Machine-learning estimates for materials that may not exist:

1. Mn2AlGaNiSn2Pt (space group Cmcm): ML-r2SCAN meta-GGA cohesive energy with SOC 3.88 eV atom⁻¹
2. tetragonal Ge16La6Mg3Ni4Pd2Y9 (space group P-4m2, #115): ML-r2SCAN meta-GGA cohesive energy with SOC 4.69 eV atom⁻¹
3. orthorhombic Co4Fe6NiV6Zn2 (space group Cmmm, #65): ML-r2SCAN meta-GGA cohesive energy with SOC 4.36 eV atom⁻¹
4. monoclinic C3Hf2Ti2 (space group C2/m, #12): ML-r2SCAN meta-GGA cohesive energy with SOC 7.27 eV atom⁻¹
5. tetragonal Ga6SbV (space group P4/mmm, #123): ML-r2SCAN meta-GGA cohesive energy with SOC 2.97 eV atom⁻¹
6. Sr3Pd2 (space group R-3): ML-r2SCAN meta-GGA cohesive energy with SOC 3.20 eV atom⁻¹
7. monoclinic AsKSe4 (space group P2/m, #10): ML-r2SCAN meta-GGA cohesive energy with SOC 2.62 eV atom⁻¹
8. SrAg11Zn (space group P-6m2): ML-r2SCAN meta-GGA cohesive energy with SOC 2.79 eV atom⁻¹
9. hexagonal In3Rh2Sc3 (space group P-62m, #189): ML-r2SCAN meta-GGA cohesive energy with SOC 4.43 eV atom⁻¹
10. orthorhombic Ag15Al2Cu4 (space group Cmmm, #65): ML-r2SCAN meta-GGA cohesive energy with SOC 3.18 eV atom⁻¹
11. orthorhombic Cs5I2Rh2 (space group Cmce, #64): ML-r2SCAN+rVV10 cohesive energy with SOC 2.61 eV atom⁻¹
12. rhombohedral Ba3NaO6Sb (space group R-3c, #167): ML-r2SCAN meta-GGA cohesive energy with SOC 4.99 eV atom⁻¹
13. rhombohedral NiPo2Tl (space group R-3m, #166): ML-r2SCAN+rVV10 cohesive energy with SOC 2.55 eV atom⁻¹
14. tetragonal Ag2MgSn (space group P4/mmm, #123): ML-r2SCAN meta-GGA cohesive energy with SOC 2.74 eV atom⁻¹
15. tetragonal Rh6TaY (space group P4/mmm, #123): ML-r2SCAN meta-GGA cohesive energy with SOC 5.97 eV atom⁻¹
16. IrIn6Hf2 (space group P-6m2): ML-r2SCAN meta-GGA cohesive energy with SOC 3.80 eV atom⁻¹
17. orthorhombic Ru5Ti6W (space group Immm, #71): ML-r2SCAN meta-GGA cohesive energy with SOC 6.19 eV atom⁻¹
18. hexagonal AuBTa2 (space group P6_3/mmc, #194): ML-r2SCAN meta-GGA cohesive energy with SOC 6.69 eV atom⁻¹
19. tetragonal Ba4PbS5 (space group I4, #79): ML-r2SCAN+rVV10 cohesive energy with SOC 4.71 eV atom⁻¹
20. Hf4Rh3Pt (space group I4/mmm): ML-r2SCAN meta-GGA cohesive energy with SOC 6.58 eV atom⁻¹
21. orthorhombic CuI13Na4Te6 (space group Pccm, #49): ML-r2SCAN+rVV10 cohesive energy with SOC 2.16 eV atom⁻¹
22. rhombohedral AlSnZn4 (space group R32, #155): ML-r2SCAN meta-GGA cohesive energy with SOC 1.97 eV atom⁻¹
23. rhombohedral C2GaHf4N9Re6 (space group R-3m, #166): ML-r2SCAN meta-GGA cohesive energy with SOC 6.71 eV atom⁻¹
24. hexagonal N2SnTi4Zn (space group P-62m, #189): ML-r2SCAN meta-GGA cohesive energy with SOC 5.24 eV atom⁻¹